Estimates for ideal, clean interfaces

zinc(0001) on indium germanate (110); surrogate r²SCAN+rVV10 (remark: this method failed a lab check: work of separation); interface separation energy 0.92 J m-2
copper(111) on SrGa₂Te₄(110); surrogate r²SCAN+rVV10 (remark: this method failed a lab check: work of separation); interface separation energy 1.41 J m-2
nickel monoaluminide (110) on thallium bromide (110); surrogate r²SCAN+rVV10 (remark: this method failed a lab check: work of separation); interface separation energy 0.59 J m-2
I4/mmm Pt2Si(112) on P4/mmm TiAlN2(001) [rock salt (100)]; surrogate r²SCAN+rVV10; interface separation energy 2.54 J m-2
C2/m CoGe(110) on Im-3m W(100); surrogate r²SCAN+rVV10; interface separation energy 5.08 J m-2
copper(100) on KInTe₂(110); surrogate r²SCAN+rVV10 (remark: this method failed a lab check: work of separation); interface separation energy 1.37 J m-2
dimolybdenum nitride (001) on lithium iodide (111); surrogate r²SCAN+rVV10 (remark: this method failed a lab check: work of separation); interface separation energy 0.63 J m-2
lanthanum tristannide (100) on rhenium(0001); surrogate r²SCAN+rVV10; interface separation energy 2.93 J m-2